Estimated by a model fitted to DFT

Within ML-r²SCAN+rVV10, Ta2N(11-2-1)/cubic GeTe(110) (remark: this method failed a lab check: work of separation) is found to have a work of separation W_sep of 1.9 J/m2.
Within ML-r²SCAN+rVV10, NiSi(111)/TiB2(0001) is found to have a work of separation W_sep of 5 J/m2.